Machine-learning estimates, not calculations

Compound; Theory; Remark; Work of separation [J/m²]
rhombohedral InSe(0001) covered by BaMoO4(101); ML-r2SCAN+rVV10; -; 0.2
hexagonal CdSe(11-20) covered by BeSe(100); ML-r2SCAN+rVV10; -; 0.9
Y2C(0001) covered by TaMoN(001); ML-r2SCAN+rVV10; -; 2.4
I-42d MgSiAs2(110) on P-3m1 MgBr2(0001); ML-r2SCAN+rVV10; -; 0.2
BaSnO3(100) covered by Y3Ge4(001); ML-r2SCAN+rVV10; this method failed a lab check: work of separation; 2.3
P4/mbm V3B2(110) on Pm-3m HoRh(110); ML-r2SCAN+rVV10; -; 4
RuGa2(001) covered by CuTe(001); ML-r2SCAN+rVV10; this method failed a lab check: work of separation; 1
Fd-3m YIr2(100) on I4/mmm TiGa3(112); ML-r2SCAN+rVV10; -; 3.7